ML estimates for known or invented materials.

ML-r2SCAN+U run on Mo10Ag5Tm2Ac3O40 [#82] finished: me* = 4 m_e
ML-DFT (r2SCAN) run on HfKRb2OF5 [#107] finished: me* = 0.5 m_e
ML-DFT (r2SCAN) run on cerium plutonium oxide CePu4O10 [#139] finished: me* = 9 m_e
ML-r2SCAN+U run on yttrium nickel fluoride Y2NiF8 [#12] finished: me* = 19 m_e